Estimates for ideal, clean interfaces

With surrogate r²SCAN+rVV10, we obtain for K₃As(0001) [P6₃/mmc] with a Sb₂Te₃(0001) [R-3m] overlayer a work of separation of 0.45 J m-2.